# Surrogate-model predictions for known or invented materials

We ran ML-GGA-PBEsol on monoclinic InCu₃Ge₂Pt₆ [No. 12] and found that its estimated energy band gap is 0.00 eV. We ran ML-r²SCAN on YVFe3Ni15Ge6 [P63/mmc] and found that its estimated energy band gap is 0.00 eV.